A machine-learned model estimated all of the following values to approximate the stated functional; they are not calculations or measurements. Some random noise has been added.

If ML-estimated HSE06 is used for a missing Ge atom adjacent to an O-on-Ge substitution (v_Ge–O_Ge) in zinc-blende SiGe (ordered mixed crystal), the resulting binding energy (positive if they attract) (between neutral defects) is about 2.06 eV.
Checked the ML-estimated HSE06 complex binding energy for neutral defects (energy cost of separating the pair) for Mo_{Si}-Cu_{i} in diamond cubic silicon and got 1.8 eV.
Our ML-estimated HSE06 estimate of the association energy (neutral defects, isolated defects minus complex) for the gold–tantalum complex (Auᵢ–Taᵢ) in α-germanium is about 1.0 eV.
ML-estimated HSE06 | a single chlorine interstitial trapped by a monovacancy with three In substituted in its first shell in diamond cubic Si (Fd-3m, no. 227) | interstitial binding energy (relative to the existing neutral cluster and a distant neutral interstitial, positive if bound) | 4.1 eV
For reference, the ML-estimated HSE06 E_bind (neutral pair from neutral constituents, energy released on pairing) for interstitial F next to interstitial Ni in zinc-blende SiGe (F-43m, an ordered alloy) is about 1.16 eV.
When a single Bi4V defect in diamond cubic silicon (remark: all defects neutral) is treated with ML-estimated HSE06, the total vacancy-dopant binding energy is 6.9 eV.
Within the ML-estimated HSE06 approximation, the interstitial detachment energy (cost of moving the added interstitial far from the cluster, all species neutral) for a cluster of four As substituted next to a vacancy in diamond cubic Si (No. 227) after capturing the Ag_i defect takes the value about 2.92 eV.
Note that the ML-estimated HSE06 neutral-interstitial binding energy for interstitial cobalt trapped by a single B4V defect in diamond cubic Si (Fd-3m) is 1.9 eV.
With exchange and correlation described by ML-estimated HSE06, the pairing energy for neutral defects (energy cost of separating the pair) for a lithium–chlorine defect pair (Liᵢ–Clᵢ) in germanium is 0.0 eV.
